formula & space group & method & result \\
\hline
ordered Rb2.5Li1.5BiI7 & P321 & ML-HSE06 & estimated band gap with spin-orbit coupling 2.09 eV \\
CoV2Ti3 & P-3m1 & ML-r²SCAN & spin polarisation at Fermi level -16 % \\